# Surrogate-model predictions for materials that may not exist (not first-principles results)

formula & symmetry & theory & visible transmittance T$_{vis}$ at a film thickness of 10 nm [%] \\
\hline
N$_2$SSbTi$_4$ & P-6m2, hexagonal & ML-r2SCAN & 26 \\
AgAs$_4$N$_5$ & I4/mmm, tetragonal & ML-r2SCAN & 46 \\